Estimated by a model fitted to DFT

| crystal | method | remark | W_sep [J m-2] |
|---|---|---|---|
| rhombohedral Ti₂O₃(011̄2)/cubic GaP(110) junction | estimated r²SCAN+rVV10 | this method failed a lab check: work of separation | 0.78 |
| cubic Y₂C₃(100)/tetragonal Sn(110) junction | estimated r²SCAN+rVV10 | - | 1.8 |